Rough figures, taken from calculations and perturbed at random.

Property: migration energy (E_m) for three-dimensional transport; system: migration of the silicon interstitial in zinc selenide (+2 charge state); approximate r2SCAN value: 0.70 eV.
Note that the approximate HSE06 metastable (0/-1) CTL below the CBM for a pair made of interstitial hydrogen and a titanium vacancy defect (H_i–Vac_Ti) in anatase titanium dioxide (remark: the host may rearrange around v_Ti–H_i(0)) is 1.91 eV.
As for LaInO3(001) with a Pt(111) overlayer, the E_c − E_F at the interface with approximate r2SCAN+rVV10 with HSE06 band edges comes out at 2.19 eV.
For a system consisting of Ti migration by the vacancy mechanism in GaP (F-43m, zinc-blende, on Ga's site, paired with a vacancy of Ga, charge -2), the approximate HSE06 migration energy (E_m) for three-dimensional transport is about 1.90 eV.
Approximate r2SCAN binding energy of the complex (positive = bound) for Lu_Hf (q = -1) + Ta_Hf (q = 0) → (Lu_Hf-Ta_Hf) (q = -1) for Lu on Hf's site next to Ta on Hf's site in monoclinic HfO2 (P21/c): about -0.34 eV.
With exchange and correlation described by approximate HSE06, the binding energy of the complex (positive = bound) for Fermi energy at mid-gap for a pair made of interstitial oxygen and indium at a substitutional site (O_i–In_Ge) in germanium is -0.28 eV.
For migration of the antimony interstitial in gallium nitride (+3 charge state) (remark: In r2SCAN another form that isn't compact lies up to 0.1 eV below the one that the barrier counts from), the migration barrier in the (0 0 1) plane at the approximate r2SCAN level of theory is about 1.68 eV.
